Surrogate-model predictions for real and hypothetical materials (not calculations).

crystal, space group, case, functional, remark, result
Li2BaGeTeS3, "Cm, monoclinic", "one lithium and one tellurium atom with their lattice sites swapped, charge: 0", ML-r2SCAN+rVV10, -, formation energy of a close antisite pair 2.68 eV
Cd0.6875Hg0.3125Se/Hg0.1875Zn0.8125Se0.0625Te0.9375 heterostructure grown on GaSb(001), -, -, ML-HSE06 + SOC, this method failed a lab check, valence band offset Ev(first layer) − Ev(second layer) -0.62 eV
In3CuSi3Ag2S12, "P-1, triclinic", tin-on-indium substitution, ML-r2SCAN with HSE06 band edges, further charges may be stable, (+/0) defect level above the top of the valence band 1.30 eV
amorphous Si91Ti9 oxide, -, -, ML-r2SCAN with HSE06's shift, a learned potential made the glass; this method failed a lab check, estimated Tauc gap 5.25 eV
Ga0.0625In0.9375As/In0.25Al0.4375Ga0.3125Sb heterostructure grown on InP0.875Sb0.125(001), -, -, ML-HSE06 + SOC, this method failed a lab check, conduction band offset Ec(second layer) − Ec(first layer) 1.17 eV
MgZnBe4N4, R3m, -, ML-DFT (r2SCAN), -, optical dielectric constant calculated with r2SCAN 4.86
Al2O3 covered by BeIr, -, -, ML-DFT (r2SCAN), a learned potential made the glass, unrelaxed Wad 2.51 J/m^2
Zr impurity in Al at T = 650 K, -, -, ML-DFT (r2SCAN), -, ΔG_seg at grain boundaries -0.43 eV
ML MoS2 contacted by Ti3C2Cl2, -, -, ML-r2SCAN+rVV10 with HSE06 band edges, this method failed a lab check, n-SBH 0.47 eV
Na5SiO4, Pnnm, "(010) surface, from the bulk band edges", ML-hybrid DFT (HSE06), -, ionization potential 2.89 eV
KNa2PO4, Pmn21, -, ML-DFT (r2SCAN), -, formation energy -2.35 eV/atom
Cu6ZnAl, "P-6m2, hexagonal", (10-14) facet, ML-DFT (r2SCAN), -, surface formation energy 1.56 J/m^2